Surrogate-model predictions

bixbyite In2O3 [Ia-3], first-neighbour pair formed by In at a site normally held by O and the Nb_In substitutional defect / ML-predicted HSE06 / binding energy of the +5 complex: -1.33 eV
germanium, P-on-Ge substitution immediately neighbouring substitutional Te on the Ge site / estimated HSE06 / neutral complex dissociation energy: 0.33 eV
quartz (SiO2) [P3221], H atom at an interstitial site beside a Ba atom occupying a Si site / estimated HSE06 / binding energy (positive if they attract) (Ba_Si(+1) + H_i(+1) → Ba_Si–H_i(+2)): 1.19 eV
wurtzite AlN [P63mc], substitutional P on the Al sublattice beside substitutional As on the N sublattice / surrogate HSE06 / defect-pair binding energy for As_N(0) + P_Al(0) → As_N–P_Al(0): 1.3 eV
monoclinic ZrO2, In_Zr-W_Zr complex / surrogate HSE06 / binding energy evaluated at the host's own trapped hole's level: 0.01 eV
rutile GeO2, S substituting for O directly beside the Ni interstitial / estimated HSE06 / binding energy (positive if they attract) (S_O(0) + Ni_i(0) → S_O–Ni_i(0)): 0.38 eV
β-carborundum, complex formed by a sodium interstitial defect and a vanadium interstitial defect / estimated HSE / complex binding energy (positive means attraction) for Na$_{\mathrm{i}}^{•}$ + vanadium$_{\mathrm{i}}^{••}$ → (Na$_{\mathrm{i}}$–vanadium$_{\mathrm{i}}$)$^{•••}$: -0.62 eV
rutile TiO2, Li_Ti-F_i pair / surrogate HSE06 / energy lowering upon pairing, Li_Ti(-3) + F_i(-1) → Li_Ti–F_i(-4): 0.09 eV
monoclinic HfO2, Ti on Hf's site next to interstitial Cu / ML-predicted HSE06 / binding energy for E_F pinned at the conduction band's bottom: -0.08 eV
hexagonal BN, K on B's site next to Mg on B's site / estimated HSE06 / binding energy evaluated at the conduction band's bottom: -0.79 eV
HfZrO4 [Pc], Mg on Hf's site next to S on O's site, an ordered alloy / surrogate HSE06 / binding energy (positive if they attract) (Mg_Hf(-2) + S_O(+4) → Mg_Hf–S_O(+2)): 3.09 eV
fluorite CeO2, Hf_Ce substitution next to Re in place of one Ce atom / ML-predicted HSE06 / fixed-charge binding energy for Hf_Ce(0) + Re_Ce(-1) → Hf_Ce–Re_Ce(-1): 0.26 eV
β-Ga2O3, Si on O's site next to Zn on Ga's site / surrogate HSE06 / binding energy when E_F lies at the host's own trapped hole's level: 3.88 eV
β-Si3N4, La_Si-Li_i pair / estimated HSE06 / binding energy (positive if they attract) (La_Si(0) + Li_i(+1) → La_Si–Li_i(+1)): 0.6 eV
crystalline InGaZnO4, with Ga and Zn ordered in rows, complex of B replacing a Ga atom and Se replacing an O atom / ML-estimated HSE06 / binding energy (attraction positive) for B_Ga(0) + Se_O(+4) → B_Ga–Se_O(+4): 1.89 eV
zinc-blende BAs, Fe_B-Fe_B complex / ML-predicted HSE06 / binding energy (attraction positive) for Fe_B(+1) + Fe_B(+1) → Fe_B–Fe_B(+2): -0.1 eV
c-Si, one Li atom in an interstitial position immediately neighbouring the Li_i defect / ML-HSE06 / energy lowering upon pairing, Li_i(+1) + Li_i(+1) → Li_i–Li_i(+2): -0.39 eV
α-Al2O3 [R-3c], nearest-neighbor pair of a Zn_Al substitution and Ca at an Al site / ML-HSE06 / complex binding energy with E_F at the conduction band's bottom: -0.44 eV
wurtzite ZnO [P63mc], nearest-neighbor pair of a vacancy on the oxygen site and zirconium in place of one zinc atom / ML-predicted HSE06 / binding energy of the neutral pair: -0.3 eV
molybdenite (MoS2) [P63/mmc], interstitial K next to interstitial Mn / estimated HSE06 / binding energy of the pair in charge state +1: 0.07 eV
rock-salt MgO, complex of Ag at a Mg site and N in place of one O atom / ML-estimated HSE06 / binding energy associated with Ag_Mg(-1) + N_O(-1) → Ag_Mg–N_O(-2): -0.34 eV
zinc-blende GaP [F-43m], substitutional C on the Ga site in the first coordination shell of substitutional P on the Ga site / ML-estimated HSE06 / binding energy (positive if they attract) (C_Ga(0) + P_Ga(0) → C_Ga–P_Ga(0)): 1.02 eV
hexagonal La2O3 [P-3m1], complex of one N atom in place of a host O atom and a single P atom replacing O at nearest-neighbour separation / estimated HSE06 / binding energy (positive if they attract) (N_O(-1) + P_O(+5) → N_O–P_O(+4)): 2.71 eV
rhombohedral LaAlO3 [R-3c], Al atom occupying a La site next to a Mn_i interstitial / ML-HSE06 / defect-pair binding energy for Al_La(-1) + Mn_i(-1) → Al_La–Mn_i(-2): 1.54 eV
cubic diamond (C), O interstitial beside a Mn interstitial / ML-predicted HSE06 / binding energy with the Fermi level at the valence band's top: 1.87 eV
2H-WS2, single P atom replacing W as a nearest neighbour of Sb substituting for W / ML-HSE06 / binding energy (positive if they attract) (P_W(0) + Sb_W(-1) → P_W–Sb_W(-1)): 0.11 eV
zinc-blende GaAs, Te at an As site beside Lu substituting for Ga / ML-HSE06 / binding energy at E_F = mid-gap: 0.05 eV
zinc-blende ZnS, nearest-neighbor pair of a vacant S site and a La_Zn substitution / ML-estimated HSE06 / binding energy at E_F = mid-gap: 0.89 eV
wurtzite GaN, single Y atom replacing Ga adjacent to substitutional Ti on the Ga site / surrogate HSE06 / binding energy for all-neutral constituents: 0.14 eV
In0.5Ga0.5As, with In and Ga in alternate (001) planes (the real alloy is mostly random), Ni on Ga's site next to Se on As's site / ML-HSE06 / binding energy (positive if they attract) (Ni_Ga(-1) + Se_As(+1) → Ni_Ga–Se_As(0)): 0.42 eV
zinc-blende SiGe [F-43m], one Lu atom in place of a host Ge atom paired with an interstitial Mn atom at nearest-neighbour distance, an ordered alloy / ML-predicted HSE06 / binding energy of the +1 complex: 1.16 eV
hafnon, HfSiO4, V_Hf-Co_i complex / ML-predicted HSE06 / binding energy for E_F pinned at the conduction band's bottom: 0.5 eV